Properties predicted by machine learning:

ML-DFT-r2SCAN run on Ca7La3Zr4Pd12 [P-43m] finished: intraband plasma frequency = 2.86 eV
ML-r2SCAN with HSE06's shift run on Sc-Ti-Si-O-N glass (cation ratio Sc:Ti:Si = 51:28:21, N/(N+O) = 0.29) (remark: a learned potential made the glass; this method failed a lab check) finished: estimated Tauc bandgap E_g = 3.59 eV